Crystal & Theory & Remark & Result \\
\hline
β-Ga1.25Al0.75O3/β-Al1.5In0.25Ga0.25O3 heterojunction, (010) orientation, at the in-plane lattice constant of β-In0.25Ga1.75O3 & an ML model of a dielectric-dependent hybrid + spin-orbit coupling & this method failed a lab check & CBO (β-Al1.5In0.25Ga0.25O3 relative to β-Al0.75Ga1.25O3) 0.23 eV \\
NbN(100) contact to ML PtS2 & ML-r2SCAN+rVV10 with HSE06 band edges & this method failed a lab check & ΦBn 0.89 eV \\